# Output of a DFT surrogate for possibly hypothetical materials (not simulated directly)

compound; space group; functional; plasma frequency [eV]
Y4Mn6Zn24CoNi5; Amm2, no. 38; ML-DFT-r2SCAN; 2.51
Y2NiRu; Immm, no. 71; ML-r2SCAN+rVV10; 3.97
Ca3Ga2Ge2; Immm, no. 71; ML-DFT-r2SCAN; 2.76
Sn3Hg5Ge2Sb5; Pmm2, no. 25; ML-r2SCAN+rVV10; 3.61
Na2Y2CuHg2; I4/mmm; ML-r2SCAN+rVV10; 3.78
Ca3Ge4Al7; C2/m, no. 12; ML-DFT-r2SCAN; 3.41
Hf5Ru6Cu; Fd-3m, no. 227; ML-DFT-r2SCAN; 4.20
Pd3Pt2Au; P4/mmm; ML-DFT-r2SCAN; 5.97